Machine-learning estimates, not calculations

YB12 (100)/AlGaN2 (100) [wurtzite (11-20)]
functional: ML-predicted r2SCAN+rVV10
remark: this method failed a lab check: work of separation
work of separation per unit area: 3.5 J/m^2

I41md NbP(101) on P-3m1 MgCl2(0001)
functional: ML-predicted r2SCAN+rVV10
remark: this method failed a lab check: work of separation
work of separation per unit area: 0.2 J/m^2